Estimates from a network trained on simulations for known or invented materials (not first-principles results).

Calculations on the In0.125Al0.875Sb/GaSb heterojunction, (001) orientation, at the in-plane lattice constant of InP with ML-HSE06 + SOC (remark: this method failed a lab check) yield a valence band offset E_v(In0.125Al0.875Sb) − E_v(GaSb) of -0.35 eV.
With ML-HSE06 + SOC, we obtain for In0.1875Al0.8125P/GaP on GaAs(001) (remark: this method failed a lab check) a valence band offset E_v(In0.1875Al0.8125P) − E_v(GaP) of -0.55 eV.